Machine-learning estimates, not calculations

ML-estimated r2SCAN+rVV10 predicts that P-6m2 MoP(10-11) on C2/m In2Ge2O7(111) (remark: this method failed a lab check: work of separation) has a work of separation of 2.1 J/m^2. ML-estimated r2SCAN+rVV10 predicts that hexagonal CuS (0001) grown on cubic YPd₃ (111) has a work of separation of 2.1 J/m^2. ML-estimated r2SCAN+rVV10 predicts that body-centered cubic Nb (110) grown on hexagonal Zr (101̄1) has a work of separation of 3.8 J/m^2. ML-estimated r2SCAN+rVV10 gives orthorhombic Ni₂Si (101) grown on cubic ScAl₃ (110) a work of separation of 3.4 J/m^2. ML-estimated r2SCAN+rVV10 gives cubic BaSnO₃ (100) grown on monoclinic BiSe₂ (100) a work of separation of 1.1 J/m^2. ML-estimated r2SCAN+rVV10 predicts that tetragonal Pd₄S (100) grown on tetragonal Ta₂B (101) has a work of separation of 4.9 J/m^2. ML-estimated r2SCAN+rVV10 gives hexagonal Ti (101̄1) grown on rhombohedral SrCN₂ (011̄2) (remark: this method failed a lab check: work of separation) a work of separation of 1.3 J/m^2. ML-estimated r2SCAN+rVV10 gives Fd-3m SrPd2(111) on Im-3m Mo(100) a work of separation of 2.6 J/m^2. ML-estimated r2SCAN+rVV10 predicts that orthorhombic Ag₃Sn (001) grown on tetragonal WSi₂ (001) has a work of separation of 1.8 J/m^2. ML-estimated r2SCAN+rVV10 gives Fd-3m C(100) on Pm-3m CsPbCl3(100) a work of separation of 0.9 J/m^2. ML-estimated r2SCAN+rVV10 gives orthorhombic CaTiO₃ (010) grown on cubic Cu₃NbS₄ (100) a work of separation of 1 J/m^2. ML-estimated r2SCAN+rVV10 predicts that orthorhombic Cr₃C₂ (001) grown on hexagonal Ho (101̄0) has a work of separation of 3.7 J/m^2. ML-estimated r2SCAN+rVV10 predicts that hexagonal WC (112̄0) grown on orthorhombic VB (010) has a work of separation of 5.7 J/m^2. ML-estimated r2SCAN+rVV10 predicts that tetragonal TaO₂ (110) grown on orthorhombic IrGe (011) has a work of separation of 1.4 J/m^2. ML-estimated r2SCAN+rVV10 predicts that cubic CaS (100) grown on rhombohedral RbSmS₂ (101̄1) has a work of separation of 0.3 J/m^2. ML-estimated r2SCAN+rVV10 gives cubic ZrIr₃ (100) grown on hexagonal NbSe₂ (0001) a work of separation of 2.5 J/m^2. ML-estimated r2SCAN+rVV10 gives cubic YB₁₂ (111) grown on B2 TmTl (110) a work of separation of 3.2 J/m^2. ML-estimated r2SCAN+rVV10 predicts that orthorhombic CoGe₂ (201) grown on face-centered cubic Pd (110) has a work of separation of 3.8 J/m^2. ML-estimated r2SCAN+rVV10 gives C (110) (diamond structure) with a CuAu (101) overlayer (remark: this method failed its lab check) a work of separation of 2.5 J/m^2. ML-estimated r2SCAN+rVV10 gives Pm-3m VRh3(110) on Pm-3m K3OI(100) (remark: this method failed a lab check: work of separation) a work of separation of 2.1 J/m^2. ML-estimated r2SCAN+rVV10 predicts that cubic Li₂S (111) grown on cubic PbF₂ (111) has a work of separation of 1 J/m^2. ML-estimated r2SCAN+rVV10 gives cubic Fe (110) grown on t-HfO₂ (100) (remark: this method failed a lab check: work of separation) a work of separation of 1.6 J/m^2. ML-estimated r2SCAN+rVV10 gives tetragonal Mo₅Ge₃ (101) grown on orthorhombic Ca₂SnO₄ (010) (remark: this method failed a lab check: work of separation) a work of separation of 2.3 J/m^2. ML-estimated r2SCAN+rVV10 predicts that cubic Nb₃Pt (111) grown on orthorhombic AlGaN₂ (100) [wurtzite (11-20)] (remark: this method failed a lab check: work of separation) has a work of separation of 3.3 J/m^2.